Rough figures, taken from calculations and perturbed at random

| Crystal | Symmetry | Case | Method | Remark | Result |
|---|---|---|---|---|---|
| cubic BAs | F-43m, cubic | As-site vacancy adjacent to C incorporated on the As sublattice | approximate HSE06 | C_As–v_As(-1) can rearrange into a lower defect; C_As–v_As(-2) can rearrange into a lower defect; at or just beyond a band edge in HSE06 | transition level below conduction band (-1/-2) -0.13 eV |
| wurtzite BeO | P63mc | vacancy of Be next to a vacancy of Be | approximate HSE06 | v_Be–v_Be can rearrange into a lower defect | transition level below conduction band (0/-1) 7.78 eV |